ML-r2SCAN+rVV10 shifted to the HSE06 gap gives Mn(SeO3)2 [R3] an ordinary index no at 589 nm (E ⊥ c) of 2.35.